{"formula": "Cu3MgCr4O12", "sg": "Im-3", "xc": "ML-r2SCAN+U", "lightness (L*)": 53}
{"formula": "rhombohedral PdPt2Ti", "sg": "R-3m", "xc": "ML-DFT (r2SCAN)", "lightness (L*)": 82}
{"formula": "Zr2TaRu3", "sg": "Cmmm", "xc": "ML-DFT (r2SCAN)", "lightness (L*)": 76}
{"formula": "YMgGe3", "sg": "I-4m2", "xc": "ML-DFT (r2SCAN)", "lightness (L*)": 80}
{"formula": "tetragonal Al2AgSn", "sg": "P4/mmm", "xc": "ML-DFT (r2SCAN)", "lightness (L*)": 92}
{"formula": "tetragonal Au6IrZr", "sg": "P4/mmm", "xc": "ML-DFT (r2SCAN)", "lightness (L*)": 79}
{"formula": "monoclinic CoPd2S6", "sg": "C2/m", "xc": "ML-r2SCAN+rVV10", "lightness (L*)": 73}
{"formula": "hexagonal Zr2Re3Sn", "sg": "P63/mmc", "xc": "ML-DFT (r2SCAN)", "lightness (L*)": 79}